ML-r²SCAN+rVV10 predicts that Ti2N(111) with a Ni(001) overlayer (remark: this method failed a lab check) has a work of separation of 3.91 J/m².
ML-r²SCAN+rVV10 predicts that VC(001) with a CuPd(110) overlayer (remark: this method failed a lab check) has a work of separation of 2.67 J/m².
ML-r²SCAN+rVV10 predicts that SrHfO3(001) with a Re(0001) overlayer (remark: this method failed a lab check) has a work of separation of 1.68 J/m².
ML-r²SCAN+rVV10 predicts that Ca-terminated CaZrO3(010) with an Au(001) overlayer (remark: this method failed a lab check) has a work of separation of 0.93 J/m².
ML-r²SCAN+rVV10 gives Ti-terminated TiB2(0001) with a Ga(010) overlayer (remark: this method failed a lab check) a work of separation of 3.80 J/m².
ML-r²SCAN+rVV10 predicts that PtSi(111) with an In(101) overlayer (remark: this method failed a lab check) has a work of separation of 1.73 J/m².
ML-r²SCAN+rVV10 predicts that LiGaO2(100) with a NiAl(110) overlayer (remark: this method failed a lab check) has a work of separation of 1.82 J/m².
ML-r²SCAN+rVV10 gives Nb2O5(100) with a Ta(110) overlayer (remark: this method failed a lab check) a work of separation of 3.70 J/m².